Learned estimates of DFT results for real and hypothetical materials (not calculations)

- La₂Mg₃Zn₃HgSe₅S₅ (P2₁): ML-r2SCAN (remark: without LO-TO splitting) highest phonon wavenumber at q = 0 (without LO–TO splitting) 365 1/cm
- LaUS₂ (R3̄m): ML-r2SCAN (remark: without LO-TO splitting) highest phonon wavenumber at q = 0 (without LO–TO splitting) 274 1/cm
- Rb2InNpO6 (C2): ML-r2SCAN (remark: without LO-TO splitting) highest phonon wavenumber at q = 0 (without LO–TO splitting) 746 1/cm
- LaPdIrO₆ (P2/c): ML-r²SCAN+rVV10 (remark: without LO-TO splitting) highest phonon wavenumber at q = 0 (without LO–TO splitting) 709 1/cm
- SrIrF₆ (R3̄): ML-r2SCAN (remark: without LO-TO splitting) highest phonon wavenumber at q = 0 (without LO–TO splitting) 616 1/cm
- MgThO₃ (Pnma): ML-r²SCAN+U (remark: without LO-TO splitting) highest phonon wavenumber at q = 0 (without LO–TO splitting) 660 1/cm
- Ba3In4O9 (R32): ML-r2SCAN (remark: without LO-TO splitting) highest phonon wavenumber at q = 0 (without LO–TO splitting) 662 1/cm
- AlTiSbO₆ (P4₂nm): ML-r²SCAN+U (remark: without LO-TO splitting) highest phonon wavenumber at q = 0 (without LO–TO splitting) 820 1/cm